Estimates for ideal, clean interfaces

With surrogate r2SCAN+rVV10, we obtain for P4/nmm TaMoN(001) grown on P6₃/mmc Zr(101̄1) a work of separation W_sep of 3.44 J/m^2.

Calculations on P-3m1 NiTe2(0001) on Fm-3m LiF(100) with surrogate r2SCAN+rVV10 (remark: this method failed a lab check: work of separation) yield a work of separation W_sep of 0.24 J/m^2.

With surrogate r2SCAN+rVV10, we obtain for Pmmn Cu₃Sn(100) grown on Fd3̄m LuIr₂(111) a work of separation W_sep of 3.22 J/m^2.

Calculations on Im3̄m Na(110) grown on Fm3̄m Fe₃Si(110) with surrogate r2SCAN+rVV10 yield a work of separation W_sep of 1.18 J/m^2.

Calculations on I41/amd ThCl4(001) on Fdd2 Sr3As4(110) with surrogate r2SCAN+rVV10 yield a work of separation W_sep of 0.67 J/m^2.

Calculations on P4/mbm Mo₃B₂(100) grown on P4/mbm Nb₃Si₂(111) with surrogate r2SCAN+rVV10 yield a work of separation W_sep of 4.49 J/m^2.

With surrogate r2SCAN+rVV10, we obtain for P6̄2m Pd₂Ge(101̄0) grown on Fm3̄m Ag(111) a work of separation W_sep of 2.34 J/m^2.

Calculations on R-3m HgIn(11-20) on P42/mnm SnO2(101) with surrogate r2SCAN+rVV10 (remark: this method failed a lab check: work of separation) yield a work of separation W_sep of 1.47 J/m^2.

With surrogate r2SCAN+rVV10, we obtain for P6̄m2 MoP(101̄0) grown on Immm Rb₂PtS₂(001) (remark: this method failed a lab check: work of separation) a work of separation W_sep of 0.62 J/m^2.

With surrogate r2SCAN+rVV10, we obtain for I-42d AgAlTe2(103) on Cmcm SnSe(111) a work of separation W_sep of 0.48 J/m^2.

With surrogate r2SCAN+rVV10, we obtain for Cmcm TaB(111) on P63/mmc Zr2InN(0001) a work of separation W_sep of 4.72 J/m^2.

With surrogate r2SCAN+rVV10, we obtain for Pm-3m HoRh(110) on Pnma SrNbO3(100) a work of separation W_sep of 2.46 J/m^2.

With surrogate r2SCAN+rVV10, we obtain for Fm3̄m VH₂(110) grown on I4/mmm In(001) a work of separation W_sep of 1.48 J/m^2.

With surrogate r2SCAN+rVV10, we obtain for Fm3̄m ZrN(100) grown on P4₂/nmc ZrO₂(001) (remark: this method failed a lab check: work of separation) a work of separation W_sep of 1.97 J/m^2.

With surrogate r2SCAN+rVV10, we obtain for C2/c Cu₆Sn₅(001) grown on I4/mcm Pt₃Ge(211) a work of separation W_sep of 2.71 J/m^2.

Calculations on P6₄22 TaSi₂(0001) grown on P6₃/mmc Zr(101̄0) with surrogate r2SCAN+rVV10 yield a work of separation W_sep of 4.08 J/m^2.

Calculations on Pm3̄m ZrIr₃(111) grown on P6₃/mmc La(0001) with surrogate r2SCAN+rVV10 yield a work of separation W_sep of 3.65 J/m^2.

With surrogate r2SCAN+rVV10, we obtain for R3̄m AgScO₂(011̄2) grown on P4₂/mnm MgSb₂O₆(100) a work of separation W_sep of 1.01 J/m^2.

Calculations on P6₃/mmc V₂AlC(0001) grown on Cmcm LaRh(010) with surrogate r2SCAN+rVV10 yield a work of separation W_sep of 2.82 J/m^2.

Calculations on P4/mmm BaNb₄O₆(100) grown on Pm3̄m PaIr₃(100) with surrogate r2SCAN+rVV10 yield a work of separation W_sep of 4.4 J/m^2.

With surrogate r2SCAN+rVV10, we obtain for F4̄3m BeS(100) grown on P2₁3 OsSi(110) a work of separation W_sep of 1.48 J/m^2.

Calculations on Pm3̄m VTc(100) grown on Fm3̄m YSb(100) with surrogate r2SCAN+rVV10 yield a work of separation W_sep of 3.66 J/m^2.

Calculations on P2₁/c Co₂Al₉(101) grown on P6₃/mmc Mg(0001) with surrogate r2SCAN+rVV10 yield a work of separation W_sep of 2.04 J/m^2.

Calculations on Pa3̄ CuS₂(110) grown on Pbcn CaNb₂O₆(100) with surrogate r2SCAN+rVV10 (remark: this method failed a lab check: work of separation) yield a work of separation W_sep of 0.56 J/m^2.

With surrogate r2SCAN+rVV10, we obtain for P6₃/mmc Tc(101̄0) grown on Pnma PtGe(001) a work of separation W_sep of 3.38 J/m^2.

With surrogate r2SCAN+rVV10, we obtain for I4₁/amd ScVO₄(100) grown on P3̄m1 Pr₂O₃(0001) a work of separation W_sep of 1.34 J/m^2.

With surrogate r2SCAN+rVV10, we obtain for P6₃/mmc Cr₂AlC(101̄0) grown on Im3̄m W(110) a work of separation W_sep of 3.73 J/m^2.

Calculations on P4₁32 Mo₃Al₂C(100) grown on Fm3̄m ZrC(100) with surrogate r2SCAN+rVV10 yield a work of separation W_sep of 3.19 J/m^2.

Calculations on NiAl(110) deposited on Ca-terminated CaSnO₃(010) with surrogate r2SCAN+rVV10 (remark: this method failed a lab check: a work of adhesion's change between two substrates) yield a work of separation W_sep of 1.1 J/m^2.

Calculations on P3̄m1 ThCu₂P₂(101̄1) grown on P3̄m1 MgCl₂(0001) with surrogate r2SCAN+rVV10 yield a work of separation W_sep of 0.28 J/m^2.

With surrogate r2SCAN+rVV10, we obtain for Fm3̄m TaN(100) grown on Fm3̄m Li₃Sb(100) (remark: this method failed a lab check: work of separation) a work of separation W_sep of 1.14 J/m^2.

With surrogate r2SCAN+rVV10, we obtain for Pbcn V₂C(010) grown on P2₁3 PtAl(110) a work of separation W_sep of 3.85 J/m^2.